GaFeAl6 [Pmm2] | ML-r2SCAN | longitudinal speed of sound: 6.63 km s⁻¹
TiZrCa2H2N4 [P-3m1] | ML-r2SCAN | longitudinal speed of sound: 8.00 km s⁻¹